Neural-network predictions for known or invented materials (not simulated directly)

When Ni2Zn5 (P4/mbm) is calculated with ML-r2SCAN meta-GGA, the incompressibility is 129 GPa. When TiRuIr2 (P4/mmm) is calculated with ML-r2SCAN meta-GGA, the intraband plasma frequency is 6.57 eV. We ran ML-r2SCAN+U on TiFe2O4 (Ima2, no. 46) (300 K) and found that its isotopically pure lattice thermal conductivity is 6.2 W/(m·K). We ran ML-r2SCAN with hybrid band edges on amorphous Ta0.6Al0.4O2.1 on GaAs (remark: a learned potential made the glass; this method failed a lab check) and found that its electron tunneling barrier is 1.56 eV. We ran ML-r2SCAN meta-GGA on SbMo on amorphous Al2O3 (remark: a learned potential made the glass; this method failed a lab check) and found that its effective work function is 4.59 eV. When interstitial V in MgV2O6 (Pbcn) is calculated with ML-r2SCAN with HSE06 band edges (remark: further charges may be stable), the acceptor ionization energy (0/-) is 2.92 eV. We ran ML-r2SCAN with HSE06 band edges on LaIr5 on an AlN(10-10) substrate (remark: this method failed a lab check) and found that its Schottky barrier to the conduction band is 3.07 eV. We ran ML-HSE06 with spin–orbit coupling on Al0.375Ga0.625As0.625P0.375/GaAs0.8125P0.1875 on GaAs(110) (remark: this method failed a lab check) and found that its valence band offset of the first layer with respect to the second layer is -0.27 eV. When a Cl interstitial defect in As (P3_121, no. 152) is calculated with an ML model of the study of a defect (r2SCAN+rVV10, against HSE06's band edges) (remark: further charges may be stable), the defect formation energy E_f (EF at midgap, most favorable chemical potentials) is 1.84 eV. When Cd2AuGaTe4 (I-42m, no. 121) is calculated with ML-r2SCAN meta-GGA, the modulus of elasticity in shear is 16.1 GPa. We ran ML-r2SCAN meta-GGA on the (110) surface of BaSrLa4O8 (Pmc21) (from the bulk band edges) and found that its E_vac − E_VBM is 4.26 eV. We ran an ML model of a learned potential on glassy (SiO2)0.925(La2O3)0.075 and found that its mass density ρm is 2.75 g/cm3. We ran ML-r2SCAN+rVV10 on two-layer Ag2ClF(H2O) (remark: this method failed a lab check) and found that its work of adhesion is 0.595 J m-2. When Cs2Mg2Cd2InBiTe8 (Pmn2_1, no. 31) is calculated with ML-r2SCAN meta-GGA, the r2SCAN electronic dielectric constant is 6.61. When Sc2Mo3O12 (C2/c, no. 15) is calculated with ML-HSE06 hybrid DFT, the predicted bandgap energy is 4.50 eV. We ran ML-r2SCAN+rVV10 with HSE06 band edges on the HfSiS–Bi2Te3 monolayer interface (remark: this method failed a lab check) and found that its Schottky barrier to the conduction band is -0.31 eV.